Estimates, from a fitted model

For each compound: ML-estimated band gap [eV]; ML-estimated melting point [K]; ML-estimated hardness [HV]; ML-estimated Debye θ [kelvins]
Rh0.4Lu1.6O3 | 2.60, 2291, 1249, 383
Li0.3Cu0.7I | 3.52, 730, 105, 155
SrNa2SiS4 | 4.33, 1353, 208, 298
BaTi3Cd3H8O14 | 3.59, 1008, 405, 389
Zn0.07Ag0.93I (F-43m, cubic) | 2.57, 753, 45.0, 109
Tb2CuAgSe4 | 1.68, 1385, 202, 219
K1.15Cs0.1Er7.25Pb3.5Se15 | 1.54, 1638, 210, 195
Ca2GaIrO6 | 0.79, 1713, 1128, 456
BiOCl0.96I0.04 | 3.07, 942, 126, 198
Cd2NiS3 | 1.55, 1315, 177, 238
Ba11Ce3Cr3Se19S | 1.34, 1620, 239, 203
LiNO2 | 3.13, 524, 90, 359
Sb1.8Cu0.2S3 | 1.28, 788, 118, 217
Zn0.7Hg0.3Te | 1.15, 1226, 101, 188
MoIrO5 | 1.31, 1208, 672, 294
ErMn0.144Ni0.816Sb (F-43m, cubic) | 0.24, 1642, 524, 280
Bi2S0.96N0.04I2O11 | 3.75, 879, 225, 228
CuGa0.9In0.1S2 | 2.33, 1433, 420, 340
Y3Lu2Ga3O12 | 4.83, 2201, 1210, 472
Na1.88K0.12ZnBr4 | 5.00, 664, 46.2, 151
Lu2AlCd2AsSe5 | 1.99, 1512, 300, 206
Na0.94Ag0.06LiTe | 2.81, 1067, 109, 236
Cu3EuMn4O12 (Im-3) | 0.56, 1559, 1265, 554
NaHTeOF4 | 5.52, 571, 160, 246
K0.92Rb0.08Nb2PSe10 | 1.39, 980, 186, 169
Sr5Y8Zn4O21 | 4.86, 2025, 812, 455
Fe3MgP5Si | 0.39, 1440, 923, 608
Tl2TiCu2S4 | 1.64, 1099, 224, 214
Ge1.8S0.2Te3 | 0.64, 735, 158, 161
BaHg2P2 | 0.84, 1041, 209, 191
Tl3SnBr5 | 2.50, 618, 35.6, 117
Ba2Ag2Te2CoO2 | 1.29, 1398, 251, 183